Estimates, from a fitted model

In contrast, ScCoB4 has an ML-estimated hardness of 16.8 GPa.

Furthermore, TbAl12 exhibits an ML-estimated hardness of 96 GPa.